According to ML-DFT-r2SCAN, cubic ordered Mg0.75Zn0.25Se (No. 215) has a mean electron effective mass of 0.207 electron masses. At the ML-DFT-r2SCAN level, Li2MgTiO4 (C2) shows a mean electron effective mass of 1.68 electron masses. According to ML-r2SCAN+U, orthorhombic CoZnCa3O6 (No. 63) has a mean electron effective mass of 8.6 electron masses. At the ML-DFT-r2SCAN level, α-BaHfP2O8 shows a mean electron effective mass of 1.37 electron masses. According to ML-r2SCAN+rVV10, Ra2NCl (P-3m1) has a mean electron effective mass of 0.47 electron masses. At the ML-DFT-r2SCAN level, hexagonal Be4SeO7 (No. 186) shows a mean electron effective mass of 0.53 electron masses. At the ML-DFT-r2SCAN level, monoclinic OsInLi4O6 (No. 5) shows a mean electron effective mass of 6.0 electron masses. At the ML-r2SCAN, over all directions level, LaCrS3 (Pnma) shows a mean electron effective mass of 0.59 electron masses.